Formula	Method	Remark	Tensile modulus [GPa]
non-crystalline Ti0.51Nb0.33Ba0.16O2.005	ML-r2SCAN+rVV10	a learned potential made the glass	84
amorphous Zn72W18In10 oxide	ML-r2SCAN+rVV10	a learned potential made the glass	78
amorphous Ta56Ba21La13Si10 oxide	ML-r2SCAN+rVV10	a learned potential made the glass	70
amorphous B67N14C19 at 3.137 g/cm³	ML-r2SCAN+rVV10	a learned potential made the glass	616
non-crystalline Hf0.79La0.12Ti0.09O1.94	ML-r2SCAN+rVV10	a learned potential made the glass	135
non-crystalline Ge0.87Hf0.1P0.03O2.015	ML-r2SCAN+rVV10	a learned potential made the glass	50
amorphous Si42Al32Ca26 oxynitride with 33% N	ML-r2SCAN+rVV10	a learned potential made the glass	120
non-crystalline Si0.63B0.31Al0.06O1.815	ML-r2SCAN+rVV10	a learned potential made the glass	51
amorphous In55As37Sn8 oxide	ML-r2SCAN+rVV10	a learned potential made the glass	90
non-crystalline As37Sb29Ta34	ML-r2SCAN+rVV10	a learned potential made the glass	70
non-crystalline Ag3S56Se16Si25	ML-r2SCAN+rVV10	a learned potential made the glass	14
amorphous Y73Sr18Fe9 oxide	ML-r2SCAN+rVV10	a learned potential made the glass	95